Values estimated by a neural network for possibly hypothetical materials (not calculations).

CaAu$_2$Zn$_9$ in I4$_1$/amd, #141 | ML-r²SCAN | interband ε$_2$ at 2 eV 27.0
AcTaNb$_2$O$_8$ in Immm, #71 | ML-r²SCAN | reflectance at 550 nm 7.3 %
Gd$_2$Ir$_3$P$_9$ in Cmcm, #63 | ML-r²SCAN | net magnetic moment μ 0.000 Bohr magnetons per atom
LiLu3SnS7 in P-1 | ML-r2SCAN shifted to the HSE06 gap | absorption coefficient at 589 nm from direct transitions 0.0 per μm